Estimated by a model fitted to DFT

* monoclinic HfO2 (P21/c), Cd at a site normally held by Hf with a single Fe atom replacing Hf as its nearest neighbour: ML-predicted HSE06 fixed-charge binding energy for Cd_Hf(+1) + Fe_Hf(+1) → Cd_Hf–Fe_Hf(+2) 0.14 eV
* 4H-SiC, W interstitial in charge state +2: ML-r2SCAN migration barrier 2.33 eV
* monoclinic ZrO2, 1NN complex of a single Zr vacancy with substitutional I on the O site: ML-HSE06 binding energy associated with I_O(+1) + v_Zr(0) → I_O–v_Zr(+1) 3.7 eV
* α-Al2O3, Be on Al's site next to Sn on Al's site: ML-predicted HSE06 (remark: shallow levels aren't counted) thermodynamic +2/+1 level above the valence band 0.48 eV